Machine-learning estimates, not calculations

Crystal & Case & Theory & Remark & Location of ε(+2/+1) above the valence band edge [eV] \\
\hline
silicon & F_i defect paired with an interstitial Mn atom at nearest-neighbour distance & surrogate HSE06 & shallow levels aren't counted & 0.09 \\